Approximate values from a learned model for known or invented materials

ML-DFT-r2SCAN gives KAg3Au2 (P6/mmm) a formation energy of -0.1 eV atom⁻¹.